Machine-learning estimates for real and hypothetical materials (not calculations):

We ran ML-r2SCAN on Ba3Ni7B2 [R-3m] and found that its bulk modulus K is 82 GPa.
When Sc2Cu3AuGe4 (scandium copper gold germanide) [P-4m2, #115] is calculated with ML-r2SCAN, the plasma energy is 4.23 eV.
When the 4H-SiC/amorphous Mg0.7Ga0.3O1.15 interface is calculated with ML-r²SCAN with hybrid band edges (remark: a learned potential made the glass; this method failed a lab check), the conduction band discontinuity (barrier for electrons) is -0.47 eV.
When single-layer arsenene in contact with Pb(100) is calculated with ML-r²SCAN+rVV10, the unrelaxed work of separation W_sep is 0.35 J m⁻².
When a CuSe2/Cd2SeTe(110) stack is calculated with ML-r2SCAN, the specific interfacial energy is 0.33 J m⁻².
When single-layer PtTe2 in contact with Pd(100) is calculated with ML-r²SCAN+rVV10 with HSE06 band edges (remark: this method failed a lab check), the n-type Schottky barrier height is 1.01 eV.
We ran ML-HSE06 on Nd3NiGaSe7 (neodymium nickel gallium selenide) [P63, #173] (remark: 4f levels left out) and found that its predicted band gap is 2.30 eV.
We ran an ML model of a learned potential on amorphous Si0.7Sr0.19Sc0.11O1.32N0.29 and found that its ρ_mass is 3.02 g/cc.